# Output of a DFT surrogate for materials that may not exist

interface between Hf$_{2}$Pd and c-BN (001)
functional: ML-DFT-r2SCAN
interface energy E$_{int}$: 2.3 J/m²

interface between YGa$_{6}$ and InAlAs$_{2}$ (001)
functional: ML-DFT-r2SCAN
interface energy E$_{int}$: -0.1 J/m²

interface between titanium diantimonide and aluminum arsenide (001)
functional: ML-DFT-r2SCAN
interface energy E$_{int}$: 1.0 J/m²

interface between scandium monosilicide and β-Ga$_{2}$O$_{3}$ (010)
functional: ML-DFT-r2SCAN
interface energy E$_{int}$: -2.2 J/m²

V3Ir on Ga2AsSb(001)
functional: ML-DFT-r2SCAN
interface energy E$_{int}$: 1.2 J/m²

interface between Sc$_{5}$Pb$_{3}$ and germanium (111)
functional: ML-DFT-r2SCAN
interface energy E$_{int}$: -0.6 J/m²

Dy on InAs(001)
functional: ML-DFT-r2SCAN
interface energy E$_{int}$: -3.3 J/m²

interface between nickel arsenide and 3C-SiC (001)
functional: ML-DFT-r2SCAN
interface energy E$_{int}$: 1.4 J/m²

interface between yttrium dihydride and zinc oxide (000$\bar{1}$)
functional: ML-DFT-r2SCAN
interface energy E$_{int}$: -5.0 J/m²

La2Ni3 on GaSb(001)
functional: ML-DFT-r2SCAN
interface energy E$_{int}$: -1.5 J/m²

interface between HfRh$_{3}$ and AlGaN$_{2}$ (10$\bar{1}$0)
functional: ML-DFT-r2SCAN
interface energy E$_{int}$: 1.6 J/m²

interface between rhodium silicide and indium phosphide (110)
functional: ML-DFT-r2SCAN
interface energy E$_{int}$: 1.2 J/m²

interface between PtSb and 3C-SiC (001)
functional: ML-DFT-r2SCAN
interface energy E$_{int}$: 0.9 J/m²

ZrNi2Ga on BAs(001)
functional: ML-DFT-r2SCAN
interface energy E$_{int}$: 0.5 J/m²

Sc5Si3 on Si(001), with segregated Be
functional: ML-DFT-r2SCAN
interface energy E$_{int}$: 0.8 J/m²

interface between PdZn and c-BN (110)
functional: ML-DFT-r2SCAN
interface energy E$_{int}$: 4.0 J/m²